Neural-network predictions for real and hypothetical materials (not calculations)

* Co7O4 (R-3m): ML-DFT (r2SCAN) J_s 0.046 T
* Ho2Si4CN6 (P2_1/c): ML-r2SCAN shifted to the HSE06 gap long-wavelength birefringence 0.030
* Ag2MoNi (P4/mmm): ML-DFT (r2SCAN) resistivity–mean free path product (ρλ) 9.8 ×10⁻¹⁶ Ω m²
* Ir2RhSc3 (P-3m1): ML-DFT (r2SCAN) imaginary part of the dielectric constant due to interband transitions at 1.5 eV 20.6
* SrRhSbO6 (P312): ML-r2SCAN+U and PBEsol+U birefringence δ 0.796
* Rh2IrSc3 (P4/mmm): ML-DFT (r2SCAN) DOS at the Fermi level (SOC included) 0.261 per eV per atom
* Ag2CsH2Cl (Cmcm): ML-r2SCAN+rVV10 average volume per atom 21.6 A^3/atom
* Pt3GaAg4Sr2 (F-43m): ML-DFT (r2SCAN) ε′(633 nm) -4.5
* NaKTe (P4/nmm): ML-r2SCAN+rVV10 shifted to the HSE06 gap refractive index at 589 nm (E ⊥ c) 2.17
* LuV31C31H (Cm): ML-DFT (r2SCAN) optical absorption per unit volume of a small spherical particle in water between 700 and 1350 nm 5.33 μm²/μm³
* C20H24Ga2Cl2O4S4 (P-1): ML-DFT (r2SCAN) r2SCAN band gap without spin-orbit coupling 2.96 eV
* Sc3PSe6 (C2/c): ML-r2SCAN+rVV10 crystallographic density D_x 4.40 g/cm^3